# A fitted model's guesses for real and hypothetical materials (not simulated directly)

Task: estimate the ML-r2SCAN+rVV10 result for amorphous Te0.47As0.26Se0.17Sb0.1 (remark: a learned potential made the glass).
Answer: mass density 5.35 g/cm³

Task: estimate the ML-r2SCAN+rVV10 result for amorphous Si0.49Al0.45B0.06O1.75 (remark: a learned potential made the glass).
Answer: mass density 2.50 g/cm³

Task: estimate the ML-r2SCAN+rVV10 result for amorphous Se0.57Ge0.26Te0.17 (remark: a learned potential made the glass).
Answer: mass density 4.43 g/cm³

Task: estimate the ML-r2SCAN+rVV10 result for amorphous Sn0.71Ga0.25Si0.04O1.88 (remark: a learned potential made the glass).
Answer: mass density 6.17 g/cm³

Task: estimate the ML-DFT (r2SCAN) result for amorphous Co0.74B0.18Si0.08 (remark: a learned potential made the glass).
Answer: mass density 8.05 g/cm³

Task: estimate the ML-r2SCAN+rVV10 result for amorphous Sb0.55Ga0.45 (remark: a learned potential made the glass).
Answer: mass density 5.81 g/cm³

Q: What does ML-r2SCAN+rVV10 give for amorphous silicon titanium oxynitride (Si0.85Ti0.15O1.405N0.396) (remark: a learned potential made the glass)?
A: The mass density is 2.63 g/cm³.

Q: What does ML-r2SCAN+rVV10 give for amorphous Te0.72Ga0.25S0.03 (remark: a learned potential made the glass)?
A: The mass density is 5.40 g/cm³.

Q: What does ML-r2SCAN+rVV10 give for amorphous Zr0.84Te0.16Ox (remark: a learned potential made the glass)?
A: The mass density is 5.47 g/cm³.

Q: What does ML-DFT (r2SCAN) give for amorphous Fe0.69P0.19Y0.08Hf0.04 (remark: a learned potential made the glass)?
A: The mass density is 7.10 g/cm³.

Q: What does ML-r2SCAN+rVV10 give for amorphous P0.68Al0.24Nb0.08O2.26 (remark: a learned potential made the glass)?
A: The mass density is 2.66 g/cm³.

Task: estimate the ML-r2SCAN+rVV10 result for amorphous boron oxynitride (BO0.75N0.5) (remark: a learned potential made the glass).
Answer: mass density 2.05 g/cm³

Q: What does ML-r2SCAN+rVV10 give for amorphous Si61Sb24S15 (remark: a learned potential made the glass)?
A: The mass density is 3.67 g/cm³.

Task: estimate the ML-r2SCAN+rVV10 result for amorphous Bi0.7Si0.3O1.65 (remark: a learned potential made the glass).
Answer: mass density 7.10 g/cm³

Q: What does ML-r2SCAN+rVV10 give for amorphous S0.87Te0.13 (remark: a learned potential made the glass)?
A: The mass density is 2.61 g/cm³.

Task: estimate the ML-r2SCAN+rVV10 result for amorphous P0.69Ta0.16Si0.15O2.43 (remark: a learned potential made the glass).
Answer: mass density 3.30 g/cm³

Q: What does ML-DFT (r2SCAN) give for amorphous N0.58Zr0.34Si0.08 (remark: a learned potential made the glass)?
A: The mass density is 5.24 g/cm³.

Task: estimate the ML-DFT (r2SCAN) result for amorphous Co0.78Hf0.22 (remark: a learned potential made the glass).
Answer: mass density 10.94 g/cm³

Q: What does ML-r2SCAN+rVV10 give for amorphous S0.39As0.36Ge0.25 (remark: a learned potential made the glass)?
A: The mass density is 3.73 g/cm³.

Task: estimate the ML-r2SCAN+rVV10 result for amorphous Sn0.58Sc0.2In0.18Ge0.04O1.81 (remark: a learned potential made the glass).
Answer: mass density 6.11 g/cm³

Q: What does ML-DFT (r2SCAN) give for amorphous Y0.66Hf0.19W0.08Ta0.07 (remark: a learned potential made the glass)?
A: The mass density is 7.14 g/cm³.

Q: What does ML-r2SCAN+rVV10 give for amorphous Nb41La36Ca23 oxide (remark: a learned potential made the glass)?
A: The mass density is 5.06 g/cm³.

Task: estimate the ML-r2SCAN+rVV10 result for amorphous B0.38Si0.27P0.24Sr0.11O1.82 (remark: a learned potential made the glass).
Answer: mass density 2.49 g/cm³

Task: estimate the ML-r2SCAN+rVV10 result for amorphous Te0.89Se0.07Ba0.04 (remark: a learned potential made the glass).
Answer: mass density 5.69 g/cm³

Q: What does ML-r2SCAN+rVV10 give for amorphous Sb38La9As53 (remark: a learned potential made the glass)?
A: The mass density is 5.76 g/cm³.

Q: What does ML-r2SCAN+rVV10 give for amorphous In0.71Al0.2Sn0.09O1.55 (remark: a learned potential made the glass)?
A: The mass density is 6.26 g/cm³.

Task: estimate the ML-r2SCAN+rVV10 result for amorphous silicon aluminum zirconium oxynitride (Si0.63Al0.21Zr0.16O0.484N0.94) (remark: a learned potential made the glass).
Answer: mass density 3.45 g/cm³

Q: What does ML-r2SCAN+rVV10 give for amorphous La0.4S0.33Te0.27 (remark: a learned potential made the glass)?
A: The mass density is 5.55 g/cm³.

Q: What does ML-r2SCAN+rVV10 give for amorphous Zn56Si31W13 oxide (remark: a learned potential made the glass)?
A: The mass density is 4.70 g/cm³.

Task: estimate the ML-r2SCAN+rVV10 result for amorphous Ti0.41Ge0.28Nb0.22Al0.09O2.06 (remark: a learned potential made the glass).
Answer: mass density 4.01 g/cm³

Q: What does ML-DFT (r2SCAN) give for amorphous Ta0.73Ni0.14Hf0.13 (remark: a learned potential made the glass)?
A: The mass density is 15.24 g/cm³.

Task: estimate the ML-r2SCAN+rVV10 result for amorphous P0.83Al0.17O2.33 (remark: a learned potential made the glass).
Answer: mass density 2.48 g/cm³